Sn2Pt4Ga3As (space group P-4m2)
functional: ML-DFT (r2SCAN)
interband part of Im ε(ω) at a photon energy of 1.5 eV: 24.9